Estimated by a model fitted to DFT

Formula, Space group, Case, Theory, Remark, Result
4H-silicon carbide, -, F_Si-Ga_C pair, ML-predicted HSE06 hybrid DFT, shallow levels aren't counted, acceptor level (0/-) above Ev 2.34 eV
θ-aluminum oxide, C2/m, Cd_Al-Mo_Al pair, surrogate HSE06 hybrid DFT, shallow levels aren't counted, acceptor level (0/-) below Ec 2.32 eV
baddeleyite-type hafnia, -, Ni_Hf-N_i pair, surrogate HSE06 hybrid DFT, -, "E_bind (neutral pair from neutral constituents, positive if bound) 3.67 eV"
monoclinic zirconium dioxide, -, W_Zr-F_i pair, ML-estimated HSE06 hybrid DFT, -, "E_bind (W_Zr (q = +1) + F_i (q = -1) -> (W_Zr–F_i) (q = 0), positive if bound) 0.4 eV"